Estimated by a model fitted to DFT

a RbH(110) [Fm-3m]/LaInO3(100) [Pnma] junction was studied in ML-predicted r2SCAN+rVV10, where its work of separation equals 0.93 J/m².